Within ML-r2SCANh, monoclinic K3SbO4 (space group #13) is found to have a predicted band gap of 3.70 eV.
Within ML-r2SCAN+rVV10, monoclinic Dy2H7CCl3 (space group #6) (remark: 4f levels left out) is found to have a predicted band gap of 3.48 eV.
RhPtAs2 (space group P-1) was studied in ML-r²SCAN, where its predicted band gap equals 0.00 eV.
Within ML-r2SCAN+rVV10, monoclinic La4AsTeSe2 (space group #10) is found to have a predicted band gap of 0.00 eV.